Estimates, from a fitted model

Columns: ML-estimated formation enthalpy [eV/atom]; ML-estimated Debye temperature [K]; ML-estimated compression modulus [GPa]; ML-estimated thermal conductivity [W/(m K)]
GaH3 (R-3c): 0.18 273 10 5.5
Na6Br4O2: -1.69 238 25 1.54
Si2Ir: -0.50 307 200 44.0
CoIn2Te4: -0.33 176 31 1.73
Sn0.9824Te0.4S0.6: -0.42 192 36 0.70
Cs2NaYbCl6: -2.46 185 22 0.98
Sr3Ce2RuO9: -3.03 384 130 2.14
Ca2HgN2: -0.67 329 75 4.90
K2SmAg3Te4: -0.89 159 30 0.53
SbAg: 0.02 164 58 21.8
Te0.74Se0.26: -0.04 153 20 1.42
NaFeSiH2O5: -2.02 542 77 3.52
LuSc9Ge3Te7: -1.29 282 65 12.6
Cs6AgSe10: -0.90 128 15 0.355
O6Pr: -1.20 250 29 1.46
Zn3F8 (P21/c): -2.25 359 44 3.52
Cu3GeSe4 (I-42m): -0.28 256 70 4.44
CdNi13: 0.00 416 180 91
AgBRu (Cmcm): -0.02 339 180 18.7
KHBr2: -1.28 162 13 1.12
AgInCl4: -1.11 145 19 0.58
Yb2Hg: -0.47 139 35 19.8
ScVO3: -3.24 584 190 7.0
Cs2WO4: -2.35 155 22 1.13
OMoN2: -0.62 371 58 10.6
Ba2MoO4: -2.74 372 120 8.3
Zn(HS)2: -0.52 271 22 3.46
Na3Au (Fm-3m): -0.17 165 22 62
Cu0.49Zn0.51SeO3: -1.11 297 42 2.13
KZnCl3 (Pnma): -1.82 203 18 0.86
LuFO: -4.18 380 150 5.7
ZnSi2: 0.00 452 80 15.6